Machine-learning estimates for known or invented materials (not simulated directly):

We ran ML-r2SCAN+U+rVV10 shifted to the HSE06 gap on Cl4 Mg1 Ni1 in P4/mnc and found that its optical anisotropy Δn in the long-wavelength limit is 0.044.
When Dy1 In2 La1 Ti4 in P-6m2 is calculated with ML-DFT (r2SCAN), the density of states at the Fermi energy is 0.73 per eV per atom.